Compound  Space group  Method  Result
rhombohedral ZnGaAsS  R3m, #160  ML-r2SCAN  valence-band hole effective mass within the ab plane 0.306 m0
cubic PuRu2  Fd-3m, #227  ML-r2SCAN  magnetization 0.895 T
triclinic Sr3Te2WO12  P-1, #2  ML-r²SCAN+rVV10 shifted to the HSE06 gap  refractive index along the c axis at 589 nm 1.94
hexagonal TaB2 (10-11) on hexagonal Ta4AlC3 (0001), lattice match 2  -  ML-r²SCAN+rVV10  shortest nearest-neighbour distance across the interface 2.28 Å